Estimates for ideal, clean interfaces

| Crystal | Theory | Remark | Interfacial work of separation [J/m2] |
|---|---|---|---|
| Fd-3m YPt2(111) on R-3m NaRhO2(0001) | estimated r²SCAN+rVV10 | this method failed a lab check: work of separation | 1.11 |